formula  symmetry  case  method  remark  result
NdSCl  P4/nmm  (001) surface, from the bulk band edges  ML-r²SCAN  4f levels left out  ionization energy 6.6 eV
orthorhombic Li3P7 (trilithium heptaphosphide)  P212121  carbon dopant on a phosphorus site, at the allowed chemical potentials that minimize its formation energy  ML-r2SCAN with HSE06 band edges  further charges may be stable  formation energy with Fermi level in mid gap 1.9 eV
a-HfTaAlOx (Hf:Ta:Al = 79:17:4)  -  -  ML-r2SCAN+rVV10  a learned potential made the glass  Young's modulus 143 GPa
amorphous Se47Ta19S34  -  -  ML-r2SCAN+rVV10  a learned potential made the glass  formation energy -0.5 eV/atom
cubic Al4Li3MgNpPd8Sn4  Fm-3m  -  ML-r²SCAN  -  estimated band gap 0.0 eV
Zr–Mo–Y–W amorphous alloy (70 at.% Zr, 20 at.% Mo, 6 at.% Y and 4 at.% W)  -  -  ML-r²SCAN  a learned potential made the glass; the modulus is about 15% above a fully relaxed glass's  Young's modulus 69 GPa
Tb/AlGaAs2(110) contact  -  -  ML-r²SCAN  -  interface energy -2.9 J/m²
amorphous Ga21As35Te44  -  -  ML-r2SCAN+D3  a learned potential made the glass  formation energy -0.1 eV/atom
(010)-oriented orthorhombic Ca2InNi2 surface  Pbam  -  ML-r²SCAN  -  work function 3.1 eV
hexagonal Dy2InTe  P63/mmc  -  ML-vdW-DF3-opt2  -  energy of formation -0.9 eV/atom
tetragonal AgCs4I3  P4/mmm  -  ML-r2SCAN+rVV10  -  mean electron mass 0.6 m_e
β-Al0.25In0.5Ga1.25O3/β-AlGaO3, (−201) orientation, at the in-plane lattice constant of β-Ga2O3  -  -  an ML model of a dielectric-dependent hybrid with spin–orbit coupling  this method failed a lab check  hole barrier from the first layer into the second 0.5 eV
monoclinic CuNb2O6 (copper niobate)  C2/m  -  ML-r²SCAN  -  hole mass 6 m_e
ML InSe in contact with ZrSiTe  -  -  ML-r2SCAN+rVV10  -  unrelaxed work of separation 0.3 J/m²
Cu(111) on TaC(001) (rock salt structure)  -  -  ML-r2SCAN+rVV10  this method failed a lab check  work of separation 2.5 J/m²
Co2Si on Si(111), with segregated Pt  -  -  ML-r²SCAN  -  interface energy 0.0 J/m²